crystal	space group	system	theory	remark	result
Sr3Al2As4	C2/c	Al_i	ML-hybrid DFT (HSE06)	further charges may be stable	(0/-) defect level above the top of the valence band 1.48 eV
LaMoAlO6	P2_1/c	-	ML-DFT (r2SCAN)	-	electron effective mass m* 4.6 mₑ
SnSe(010) (Cmcm) with a rhombohedral Sr2NBr(10-14) overlayer	-	-	ML-r2SCAN+rVV10	this method failed a lab check	work of separation 0.69 J m⁻²
Pt4CuSn	C2/m	-	ML-DFT (r2SCAN)	-	free-carrier plasma frequency 5.98 eV
MgSe/AlSb interface, pseudomorphic on AlAs0.75Sb0.25(001)	-	-	ML-HSE06 + SOC	this method failed a lab check	CBO (second layer relative to the first layer) 0.01 eV
Zr3PdGe3	C2/m	-	ML-DFT (r2SCAN)	-	formation energy per atom -0.86 eV per atom
La	I4/mmm	gallium dissolved at low concentration	ML-DFT (r2SCAN)	-	solution energy relative to the elemental solute -0.88 eV
Y(0001) coating on LaInO3(001) (orthorhombic perovskite type)	-	-	ML-r2SCAN+rVV10	this method failed a lab check	work of separation 3.56 J m⁻²
Ac2CdZnSn2O9	P2_1/c	-	ML-hybrid DFT (HSE06)	-	static k value 20.8
Se-Bi-Si glass (32 at.% Bi and 25 at.% Si, balance Se)	-	-	ML-r2SCAN with HSE06's shift	a learned potential made the glass; this method failed a lab check	estimated Tauc bandgap E_g 1.12 eV
silicon lanthanum zinc bismuth oxide glass (Si0.34La0.27Zn0.21Bi0.18O1.565)	-	-	ML-r2SCAN with HSE06's shift	a learned potential made the glass; this method failed a lab check	estimated Tauc bandgap E_g 4.19 eV
Mg3Bi2	P4_2/nmc	Mg_Bi	ML-DD-RSH-CAM	further charges may be stable	(0/-) defect level above the top of the valence band 0.68 eV
SrPbHf2Ge3O12	P212121	temperature: 300	ML-DFT (r2SCAN)	-	direction-averaged phonon thermal conductivity of the isotopically pure crystal at room temperature from the Boltzmann transport equation with r2SCAN 0.93 W/(m K)
Y6SnSb2	P-62m	-	ML-r2SCAN+rVV10	-	estimated band gap 0.00 eV
CuTcO4	I4_1md	-	ML-DFT (r2SCAN)	-	estimated band gap 0.05 eV
Ti6Ga2P	C2/m	P–Ti antisite pair, charge: 0	ML-DFT (r2SCAN)	-	formation energy of a close antisite pair 2.76 eV
Sr4BiSbSe	I4mm	-	ML-GW (G0W0@r2SCAN)	-	estimated band gap 1.70 eV
Y4C	P-3m1	(01-11) surface	ML-DFT (r2SCAN)	-	work function 2.99 eV
MgBeSn2As4	I-4	Bi on Sn's site	an ML model of the study of a defect (r2SCAN+rVV10, against HSE06's band edges)	further charges may be stable	defect formation enthalpy at mid-gap E_F under the growth conditions most favourable to the defect 1.22 eV
CuAl4	Im-3m	-	ML-DFT (r2SCAN)	-	G 40.0 GPa
Hg7Ti11O24	C2/m	-	ML-DFT (r2SCAN)	-	G 27.1 GPa
Rh2Ge3Se3	R-3	I on Se's site, in the growth that favours it most	ML-r2SCAN with HSE06 band edges	further charges may be stable	formation energy with the Fermi level at midgap 2.09 eV
FeSc2Se4	C2/m	-	ML-DFT (r2SCAN)	-	electron effective mass m* 1.38 mₑ
Au	Fm-3m	iron dissolved at low concentration	ML-DFT (r2SCAN)	-	solution energy relative to the elemental solute 0.48 eV